Surrogate-model predictions for possibly hypothetical materials:

1. TiCoNi in Imma: ML-DFT (r2SCAN) interband part of Im ε(ω) at a photon energy of 0.75 eV 67
2. Hf2Zr4TiNiRh4 in P4mm: ML-DFT (r2SCAN) interband part of Im ε(ω) at a photon energy of 0.75 eV 54
3. K2LiAg6Br13 in Pma2: ML-r2SCAN+rVV10 interband part of Im ε(ω) at a photon energy of 0.75 eV 8.7
4. Ta9NbAl2 in P4/mmm: ML-DFT (r2SCAN) interband part of Im ε(ω) at a photon energy of 0.75 eV 66
5. Mn2Pd3Cd in P2/m: ML-DFT (r2SCAN) interband part of Im ε(ω) at a photon energy of 0.75 eV 34.9
6. Ag2ZnSn in P4/mmm: ML-DFT (r2SCAN) interband part of Im ε(ω) at a photon energy of 0.75 eV 45.9
7. CaSc4Bi2 in Cmmm: ML-r2SCAN+rVV10 interband part of Im ε(ω) at a photon energy of 0.75 eV 21.9
8. In7Ta2 in P-31m: ML-DFT (r2SCAN) interband part of Im ε(ω) at a photon energy of 0.75 eV 56
9. Sc2HfPd in P4/mmm: ML-DFT (r2SCAN) interband part of Im ε(ω) at a photon energy of 0.75 eV 47.3
10. YSr3In2 in P63/mmc: ML-DFT (r2SCAN) interband part of Im ε(ω) at a photon energy of 0.75 eV 26.2
11. Ba2InMg5 in Pbam: ML-DFT (r2SCAN) interband part of Im ε(ω) at a photon energy of 0.75 eV 49.6
12. ScRhPtMg in F-43m: ML-DFT (r2SCAN) interband part of Im ε(ω) at a photon energy of 0.75 eV 66
13. Ca2Ce4Sc2In3Pd4 in P4/mbm: ML-DFT (r2SCAN) interband part of Im ε(ω) at a photon energy of 0.75 eV 42.7
14. RhAg3B2 in Pm: ML-DFT (r2SCAN) interband part of Im ε(ω) at a photon energy of 0.75 eV 30.1
15. Sr6Ni6Pd17Au6 in P2/m: ML-DFT (r2SCAN) interband part of Im ε(ω) at a photon energy of 0.75 eV 43.3
16. Ba2Zn3W in Pmm2: ML-DFT (r2SCAN) interband part of Im ε(ω) at a photon energy of 0.75 eV 34.8